BaRhSb2 in R-3m by ML-r2SCAN -> bulk modulus K 64 GPa
a-Ge–Sb–Se (17 at.% Ge, 7 at.% Sb and 76 at.% Se) by an ML model of a learned potential -> ρ 4.2 g cm⁻³
Sn(100) on top of Sc2Si2O7(110) (thortveitite type) by ML-r2SCAN+rVV10 with HSE06 band edges -> Schottky barrier to the conduction band 1.9 eV
amorphous Al78P22 oxide by ML-r2SCAN+rVV10 (remark: a learned potential made the glass) -> energy of formation -3.0 eV per atom
ZnSnSb2(110) on WO3(001) by ML-r2SCAN+rVV10 with HSE06 band edges -> valence band discontinuity ΔEv (positive if higher in the film) 2.3 eV
Au2PdIn in P4/mmm by ML-r2SCAN -> electrical resistivity at 300 K 11 μΩ cm
AlAs/In0.625Ga0.375As0.4375Sb0.5625 on GaSb(001) by ML-HSE06 with spin–orbit coupling (remark: this method failed a lab check) -> conduction band discontinuity ΔEc (positive if higher in the second layer) -0.4 eV
Ba2CaO2Br2 in I4/mmm by ML-r2SCAN -> formation energy per atom -2.8 eV per atom
BaGaInTe4 in P4/nbm, substitutional terbium impurity at the tellurium site (TbTe) by ML-DD-RSH-CAM (remark: further charges may be stable; 4f levels left out) -> transition level ε(0/1-) measured from the VBM 1.6 eV
GdB3O6 in R3c by ML-r2SCAN -> lattice contribution to the thermal conductivity at 300 K (directional average, single isotope per element, r2SCAN + BTE) 3.0 W m⁻¹ K⁻¹
InxGa1−xAs (x = 0.4375)/GaAs1−xPx (x = 0.25) heterojunction on Zn0.4375Cd0.5625Se(110) by ML-HSE06 with spin–orbit coupling (remark: this method failed a lab check) -> valence band discontinuity ΔEv (positive if higher in the first layer) 0.0 eV
KZn(BH4)3 in R3 by ML-r2SCAN -> static εr 4.8
Sc2Nb3Ge4 in Pnma, (1 2 1) face by ML-r2SCAN -> work function φ 4.2 eV
amorphous Hf81B19 oxide by ML-r2SCAN+rVV10 (remark: a learned potential made the glass) -> ρ 8.4 g cm⁻³
Nb5AlSn4Sb5 in P6_3/mcm by ML-r2SCAN -> predicted energy band gap 0.0 eV
CrIr2Mg in P4/mmm by ML-r2SCAN -> formation energy per atom -0.4 eV per atom